| crystal | symmetry | system | theory | remark | result |
|---|---|---|---|---|---|
| AlN(0001)/Hf2Ga3 interface | - | - | ML-r2SCAN | - | interface energy 2.07 J/m² |
| PbHf3O8 | P2 | - | ML-TASK | - | predicted band gap 3.13 eV |
| K6Nd2O7 | No. 2 | - | an ML model of an optimally tuned hybrid | 4f levels left out | predicted band gap 5.30 eV |
| a-Si-Ti-Y-O-N (cation ratio Si:Ti:Y = 50:30:20, N/(N+O) = 0.06) | - | - | ML-r2SCAN | a learned potential made the glass | predicted gap with tail states 2.84 eV |
| ZnO(11-20) [P6_3mc] on top of ZnSiAs2(101) [I-42d] | - | - | ML-r2SCAN+rVV10 with HSE06 band edges | - | valence offset (film less substrate) -1.90 eV |
| P0.9Mg0.1O2.35 gate dielectric on 3C-SiC | - | - | ML-r2SCAN with hybrid band edges | a learned potential made the glass; this method failed a lab check | electron barrier 3.91 eV |
| Rb2Cu(H2Cr2O7)2·2H2O | No. 2 | neutral O vacancy, O-rich regime | ML-r2SCAN | - | formation energy 1.32 eV |
| CaLaSn6 | P4/mmm | (101) surface | ML-r2SCAN | - | work function 3.76 eV |
| InTlK2Br4 | No. 10 | - | ML-r2SCAN+rVV10 | - | mean electron effective mass 0.51 electron masses |
| NbLiS2 | No. 194 | S diffusing interstitially, path: the easiest | ML-r2SCAN+rVV10 on a learned potential's paths | - | migration barrier 0.51 eV |
| GdGaO3 | Pnma | Ga and Gd on each other's sites, charge: 0 | ML-r2SCAN | - | energy to exchange two nearby atoms 3.24 eV |
| GdLa3O6 | No. 206 | Cl on the O site | an ML model of the study of a defect (r2SCAN, against HSE06's band edges) | further charges may be stable | defect's formation energy in mid-gap, under the growth that favours it -0.13 eV |
| YCo4Au3O12 | Im-3 | - | ML-r2SCAN+U | - | mean electron effective mass 1.42 electron masses |
| ordered CdSe0.5S0.5 | No. 115 | N on the S site | ML-HSE06 | further charges may be stable | transition level above valence band (0/-1) 0.43 eV |
| ordered MgTe0.75S0.25 | No. 160 | - | ML-r2SCAN | - | shear modulus 14.7 GPa |
| Cu2O(010) slab | No. 66 | - | ML-r2SCAN+U+rVV10 | - | ionization potential 5.32 eV |